Machine-learning estimates, not calculations

Within ML-r²SCAN+rVV10, the Bi (0001) (R-3m)/TeO2 (110) (P4_12_12) interface (remark: this method failed a lab check: work of separation) is found to have a work of separation of 0.3 J/m².

the LaCu2 (10-11) (P6/mmm)/PdCu3 (111) (Pm-3m) interface was studied in ML-r²SCAN+rVV10, where its work of separation equals 2.9 J/m².

Within ML-r²SCAN+rVV10, the GeTe (100) (Fm-3m)/LaOS (201) (Cmce) interface is found to have a work of separation of 0.8 J/m².

the Li3N (10-10) (P6/mmm)/CdS (10-10) (P6_3mc) interface was studied in ML-r²SCAN+rVV10, where its work of separation equals 1.1 J/m².

Within ML-r²SCAN+rVV10, the RhTe (10-10) (P6_3/mmc)/Ca2V2O7 (001) (P-1) interface (remark: this method failed a lab check: work of separation) is found to have a work of separation of 0.3 J/m².

the TiN (100) (Fm-3m)/MgMoN2 (10-10) (P6_3/mmc) interface was studied in ML-r²SCAN+rVV10 (remark: this method failed a lab check: work of separation), where its work of separation equals 1.7 J/m².

Within ML-r²SCAN+rVV10, the Ti3B4 (001) (Immm)/ZnSe (110) (F-43m) interface (remark: this method failed a lab check: work of separation) is found to have a work of separation of 1.6 J/m².

the Zr3Te (101) (I-4)/SrCuAs (10-12) (P6_3/mmc) interface was studied in ML-r²SCAN+rVV10 (remark: this method failed a lab check: work of separation), where its work of separation equals 1.7 J/m².

the Co2MnSn (100) (Fm-3m)/Ca4As2O (101) (I4/mmm) interface was studied in ML-r²SCAN+rVV10 (remark: this method failed a lab check: work of separation), where its work of separation equals 2 J/m².

Within ML-r²SCAN+rVV10, the Y4C5 (100) (Pbam)/CaHCl (001) (P4/nmm) interface (remark: this method failed a lab check: work of separation) is found to have a work of separation of 0.4 J/m².

Pmmn Ag3Sn(001) on I4/mmm VNi3(001) was studied in ML-r²SCAN+rVV10, where its work of separation equals 2.9 J/m².